{"formula": "Sc4CuAgGa2", "sg": "R-3m", "xc": "ML-r2SCAN", "cohesive energy [eV/atom]": 4.1}
{"formula": "orthorhombic LaCrCo", "sg": "Imma, #74", "xc": "ML-r2SCAN", "cohesive energy [eV/atom]": 3.9}
{"formula": "tetragonal CaSO₄", "sg": "I4₁/a, #88", "xc": "ML-r2SCAN", "cohesive energy [eV/atom]": 5.1}
{"formula": "Y6Ti5N9", "sg": "R3m", "xc": "ML-r2SCAN", "cohesive energy [eV/atom]": 6.3}
{"formula": "Bi4AsS3", "sg": "P63/mmc", "xc": "ML-r2SCAN", "cohesive energy [eV/atom]": 2.8}
{"formula": "orthorhombic V₆NbRu₅", "sg": "Pnma, #62", "xc": "ML-r2SCAN", "cohesive energy [eV/atom]": 5.9}
{"formula": "Y7H2O7F5", "sg": "R3", "xc": "ML-r2SCAN", "cohesive energy [eV/atom]": 6.4}
{"formula": "Ti2Pt9Sn", "sg": "P-3m1", "xc": "ML-r2SCAN", "cohesive energy [eV/atom]": 6.1}
{"formula": "orthorhombic Cd₃Te₂I₂", "sg": "Cmm2, #35", "xc": "ML-r2SCAN+rVV10", "cohesive energy [eV/atom]": 2.2}
{"formula": "monoclinic Ba₂Sc₈Co₁₀Ir₃", "sg": "C2/m, #12", "xc": "ML-r2SCAN", "cohesive energy [eV/atom]": 4.9}
{"formula": "monoclinic Sc₂FeGe₃", "sg": "Cm, #8", "xc": "ML-r2SCAN", "cohesive energy [eV/atom]": 4.6}
{"formula": "VO(AsO4)", "sg": "P212121", "xc": "ML-r2SCAN", "cohesive energy [eV/atom]": 5.0}
{"formula": "trigonal ordered Zr₁₀Sn₀.₅Ge₀.₅S₁₈", "sg": "P3m1, #156", "xc": "ML-r2SCAN", "cohesive energy [eV/atom]": 5.6}
{"formula": "triclinic CuWNO₆", "sg": "P1̄, #2", "xc": "ML-r2SCAN+rVV10", "cohesive energy [eV/atom]": 5.0}
{"formula": "orthorhombic TlNaLiAlO₃", "sg": "Ama2, #40", "xc": "ML-r2SCAN", "cohesive energy [eV/atom]": 4.6}
{"formula": "cubic Nb₂MoOs", "sg": "Fm3̄m, #225", "xc": "ML-r2SCAN", "cohesive energy [eV/atom]": 7.0}
{"formula": "monoclinic NiRhS₄", "sg": "P2/m, #10", "xc": "ML-r2SCAN+rVV10", "cohesive energy [eV/atom]": 4.2}
{"formula": "tetragonal SrLaCu₂O₄", "sg": "I4/mmm, #139", "xc": "ML-r2SCAN", "cohesive energy [eV/atom]": 5.3}
{"formula": "Al2Hf3P5", "sg": "P63/mmc", "xc": "ML-r2SCAN", "cohesive energy [eV/atom]": 5.3}
{"formula": "cubic SrBi₃", "sg": "Pm3̄m, #221", "xc": "ML-r2SCAN+rVV10", "cohesive energy [eV/atom]": 2.9}
{"formula": "cubic PbPaF₆", "sg": "Fm3̄m, #225", "xc": "ML-r2SCAN", "cohesive energy [eV/atom]": 5.2}
{"formula": "trigonal Co₁₈Pt₆Cu₃Si", "sg": "P3̄m1, #164", "xc": "ML-r2SCAN", "cohesive energy [eV/atom]": 4.9}
{"formula": "orthorhombic Y₃Ti₂Al₅Cu₂Ir₂", "sg": "Imm2, #44", "xc": "ML-r2SCAN", "cohesive energy [eV/atom]": 5.0}
{"formula": "tetragonal CrPtH", "sg": "P4/mmm, #123", "xc": "ML-r2SCAN", "cohesive energy [eV/atom]": 4.0}
{"formula": "Na7NbO6", "sg": "P1", "xc": "ML-r2SCAN+rVV10", "cohesive energy [eV/atom]": 4.2}
{"formula": "tetragonal LiCuTe", "sg": "P4/nmm, #129", "xc": "ML-r2SCAN+rVV10", "cohesive energy [eV/atom]": 3.3}
{"formula": "hexagonal RaTi₇Cd₁₄Ga₄O₃₅", "sg": "P6̄2c, #190", "xc": "ML-r2SCAN", "cohesive energy [eV/atom]": 4.8}
{"formula": "Y7ScFe12", "sg": "Pbam", "xc": "ML-r2SCAN+rVV10", "cohesive energy [eV/atom]": 4.7}
{"formula": "monoclinic Sr₄Te₃PbSe₄", "sg": "C2, #5", "xc": "ML-r2SCAN+rVV10", "cohesive energy [eV/atom]": 4.0}
{"formula": "monoclinic O", "sg": "Cc, #9", "xc": "ML-r2SCAN+rVV10", "cohesive energy [eV/atom]": 3.6}
{"formula": "La2Mg2S", "sg": "I4/mmm", "xc": "ML-r2SCAN", "cohesive energy [eV/atom]": 3.8}
{"formula": "trigonal La₂Mg₂Te₅", "sg": "P3̄m1, #164", "xc": "ML-r2SCAN+rVV10", "cohesive energy [eV/atom]": 4.1}